| Compound | Space group | Functional | 589 nm refractive index |
|---|---|---|---|
| C6H18Cl4N2Pd | P-1 | ML-r2SCAN+rVV10 shifted to the HSE06 gap | 1.82 |
| CaNi2Au8O15 | Cmc2_1 | ML-r2SCAN+U shifted to the HSE06 gap | 2.61 |
| BaSrCa2F8 | I4/mmm | ML-r2SCAN shifted to the HSE06 gap | 1.48 |
| Li4Y3BiSe8 | R-3m | ML-r2SCAN shifted to the HSE06 gap + SOC | 3.02 |
| Rb2HfBr4F2 | Pm | ML-r2SCAN+rVV10 shifted to the HSE06 gap | 1.75 |
| K2LiCrH6 | Fm-3m | ML-r2SCAN shifted to the HSE06 gap | 1.78 |
| Ni2V3HP6O22 | P-1 | ML-r2SCAN+U shifted to the HSE06 gap | 1.78 |
| Sr3Te2Se | Immm | ML-r2SCAN+rVV10 shifted to the HSE06 gap | 2.43 |
| RbAgThSe3 | Cmcm | ML-r2SCAN+rVV10 shifted to the HSE06 gap | 2.62 |
| Y2WTe6O18 | P3c1 | ML-r2SCAN+rVV10 shifted to the HSE06 gap | 2.19 |
| BiCl3 | R-3 | ML-r2SCAN+rVV10 shifted to the HSE06 gap | 2.17 |
| Sr2ScSbO6 | P2 | ML-r2SCAN shifted to the HSE06 gap | 1.93 |
| SrMn2Sb2 | P-3m1 | ML-r2SCAN+rVV10 shifted to the HSE06 gap | 3.95 |
| Cs2NiSiTe4 | C2/c | ML-r2SCAN+rVV10 shifted to the HSE06 gap | 2.79 |
| SrTe2 | Pa-3 | ML-r2SCAN+rVV10 shifted to the HSE06 gap | 2.74 |
| Cr2Zn2OF6 | Fd-3m | ML-r2SCAN+U shifted to the HSE06 gap | 1.67 |